Surrogate-model predictions (not simulated directly)

LiScZrO₄ in Pnma, #62; ML-r2SCAN; electron band mass: 1.25 m_0
Li₂CaOS in P6₃/mmc, #194; ML-HSE06; estimated E_gap: 4.62 eV
Al0.1875Ga0.8125N/Mg0.125Zn0.875O on GaN(0001); ML-HSE06 with spin–orbit coupling (remark: this method failed a lab check); barrier height for holes going from Al₀.₁₈₇₅Ga₀.₈₁₂₅N to Mg₀.₁₂₅Zn₀.₈₇₅O: -0.13 eV
CaPbAlNbO₆ in R3, #146, evaluated at temperature T = 300 K; ML-r2SCAN; isotopically pure κph: 2.79 W/(m K)
CdIn₂HfN₄ in I4̄2m, #121; ML-r2SCAN; formation energy: -0.48 eV atom⁻¹
cubic KTaO₃(100)/trigonal SiO₂(101̄0) heterointerface, coincidence cell 2; ML-r2SCAN+rVV10 with HSE06 band edges; barrier height for holes going from KTaO₃ to SiO₂: 1.28 eV
solid solution of vanadium in platinum at a temperature of 400 K; ML-r2SCAN; intergranular segregation free energy: -0.02 eV
Ho3Zn2In6 in P-4n2; ML-r2SCAN; room-temperature resistivity: 29.5 μΩ·cm
BaHf₀.₂₅Ti₀.₇₅O₃/SrHfO₃, strained to SrZr₀.₅Ti₀.₅O₃ (001); an ML model of a dielectric-dependent hybrid with spin–orbit coupling (remark: this method failed a lab check); barrier height for holes going from BaHf₀.₂₅Ti₀.₇₅O₃ to SrHfO₃: 0.59 eV
SmCo₄B(101̄2) slab in P6/mmm, #191; ML-r2SCAN; work function φ: 3.84 eV
Pt3Sn(111) on ZnWO4(010) (wolframite structure); ML-r2SCAN+rVV10 (remark: this method failed a lab check); reversible work per unit area to separate the interface into two free surfaces: 0.76 J m⁻²
Mn₃Hf₂O₇(100) slab in Cmc2₁, #36; ML-r2SCAN; E_vac − E_VBM: 4.38 eV
Hf₃Zr₁₀Si₂C₃ in P6₃mc, #186; ML-r2SCAN; estimated E_gap: 0.00 eV
V3AsN in Cmcm, neutral As vacancy, As-rich; ML-r2SCAN; defect formation energy: 2.47 eV
Cu₂TiSe₃ in C2/m, #12, Hᵢ defect; ML-DD-RSH-CAM (remark: further charges may be stable); (+/0) charge transition level above the VBM: 0.57 eV
CaZn₃O₄ in P4̄3m, #215; ML-r2SCAN; r2SCAN-calculated ε_inf: 3.98